Predictions of a model fitted to DFT for materials that may not exist:

Crystal	Symmetry	Functional	Work function φ [eV]
GaZr3 (120)	P42/n	ML-r2SCAN+rVV10	3.8